- intermetallic SrPdAu (space group #107): ML-DFT (r2SCAN) density of states at the Fermi level with spin-orbit coupling 0.350 per eV per atom
- HfTiAs2 (space group P-6m2): ML-DFT (r2SCAN) crystal binding energy relative to isolated atoms 5.29 eV atom⁻¹
- intermetallic Sc₅Cu₄Zn (space group #123): ML-DFT (r2SCAN) R(650 nm) 47.3 %
- intermetallic AlTiNi (space group #62): ML-DFT (r2SCAN) D(EF) 0.569 per eV per atom
- intermetallic BaVCu₂Bi₆ (space group #139): ML-r²SCAN+rVV10 absorptive part of the interband relative permittivity at 2 eV 21.5
- H9PbC2INCl5 (space group P1): ML-r²SCAN+rVV10 mean atomic volume 16.2 Å³ per atom
- AgTeO₄ (space group #2): ML-DFT (r2SCAN) compressional wave velocity 4.42 km/s
- niobium triiodide (NbI₃) (space group #12): ML-r²SCAN+rVV10 elastic modulus c13 7 GPa